ML-r2SCAN+rVV10 with HSE06 band edges predicts that R3c BiFeO3(11-20) on Pm-3m TlCl(110) has a valence-band edge of BiFeO$_{3}$ above that of TlCl of -0.6 eV.
an ML model of a dielectric-dependent hybrid + SOC gives the β-Al$_{1.25}$In$_{0.5}$Ga$_{0.25}$O$_{3}$–β-Al$_{1.5}$In$_{0.25}$Ga$_{0.25}$O$_{3}$ heterointerface, strained to β-Al$_{0.75}$Ga$_{1.25}$O$_{3}$ (001) (remark: this method failed a lab check) a conduction-band edge of β-Al$_{1.5}$In$_{0.25}$Ga$_{0.25}$O$_{3}$ above that of β-Al$_{1.25}$In$_{0.5}$Ga$_{0.25}$O$_{3}$ of 0.5 eV.
ML-DFT (r2SCAN) predicts that amorphous Al44Sb44La12 oxide (remark: a learned potential made the glass) has an energy of formation of -2.6 eV atom⁻¹.
ML-hybrid DFT (HSE06) gives Sb(SeS$_{3}$)F (P2$_{1}$/m, monoclinic) an estimated E$_{g}$ of 1.9 eV.
ML-r2SCAN+rVV10 with HSE06 band edges predicts that the point defect Sb$_\text{Sn}$ in MgIn$_{2}$SnAs$_{4}$ (I$\bar{4}$2m, tetragonal) (growth conditions giving the lowest defect formation energy) (remark: further charges may be stable) has a formation energy with the Fermi level at midgap of 0.5 eV.
ML-DFT (r2SCAN) gives V$_{4}$Zn$_{6}$InRhO$_{19}$ (Pnma, orthorhombic) a Tr(κ$_{L}$)/3 of the isotopically pure material at 300 K (BTE, r2SCAN functional) of 2.3 W/(m·K).
ML-hybrid DFT (HSE06) gives Fr$_{2}$CoF$_{6}$(1 1 1) (Fm$\bar{3}$m, cubic) (from the bulk band edges) an ionization potential of 8.7 eV.
ML-DFT (r2SCAN) predicts that the (01-11) surface of MnCrHfO7 (P-3) has an ionization potential of 7.5 eV.
ML-DFT (r2SCAN) gives SrTaSbO$_{6}$ (P$\bar{3}$1c, trigonal) an effective hole mass of 6 mₑ.
ML-DFT (r2SCAN) predicts that In$_{2}$PtZn$_{16}$ (R3m, rhombohedral) has a Drude plasma energy ħΩ_p of 4.9 eV.
ML-DFT (r2SCAN) predicts that gallium fluoride (Fm$\bar{3}$m, cubic) has an effective hole mass of 4 mₑ.
ML-DFT (r2SCAN) gives Hf$_{7}$B$_{4}$N$_{4}$ (Immm, orthorhombic) a Drude plasma energy ħΩ_p of 3.9 eV.
ML-vdW-DF3-opt2 predicts that YAl2S6 (P4mm) has a formation enthalpy of -1.1 eV atom⁻¹.
an ML model of the study of adsorption in HSE06+D4 (starting from r2SCAN's structures) predicts that TaNi$_{2}$(0 0 1) (Immm, orthorhombic) has a HSE06-D4 adsorption energy of CO of -2.2 eV.
ML-r2SCAN+rVV10 on a learned potential's paths gives V$_\text{P}$ migration in OsSiAsP (Pnma, orthorhombic) (ion charge: 1, path: the easiest) an activation barrier for hopping of 2.2 eV.
ML-DFT (r2SCAN) gives Sr2Th3Hf5N10 (C2/m) a bulk modulus of 197 GPa.
ML-DFT (r2SCAN) gives the dilute limit of Ti doping in gold (Fm$\bar{3}$m, cubic) an enthalpy of dissolution of the solute from its elemental form of -1.2 eV.
ML-r2SCAN+rVV10 with HSE06 band edges gives Fd-3m YNi2(111) on Cmcm TlI(111) (remark: this method failed a lab check) an electron injection barrier of 0.5 eV.
ML-DFT (r2SCAN) predicts that Hf$_{2}$PtAl$_{2}$(1 1 1) (P4/mbm, tetragonal) has a surface energy γ of 2.1 J/m^2.
ML-r2SCAN+rVV10 gives ZnGe$_{2}$Se (R3m, rhombohedral) a rigidity modulus of 39 GPa.
ML-DFT (r2SCAN) predicts that AlSc on amorphous ZrO2 (remark: a learned potential made the glass; this method failed a lab check) has a Φ$_{m}$,eff of 3.6 eV.
ML-DFT (r2SCAN) gives a neutral Cd vacancy in KCuCd2 (R3m) (Cd-rich) a formation energy of 0.6 eV.
an ML model of a dielectric-dependent hybrid + SOC predicts that the K$_{0.5}$Ag$_{0.5}$Ta$_{0.5}$Nb$_{0.5}$O$_{3}$–CaZrO$_{3}$ heterointerface, strained to SrTiO$_{3}$ (001) (remark: this method failed a lab check) has a valence-band edge of K$_{0.5}$Ag$_{0.5}$Ta$_{0.5}$Nb$_{0.5}$O$_{3}$ above that of CaZrO$_{3}$ of 0.7 eV.
ML-DFT (r2SCAN) predicts that the Ir host with Mg solute at T = 500 K has a grain boundary segregation free energy of -0.4 eV.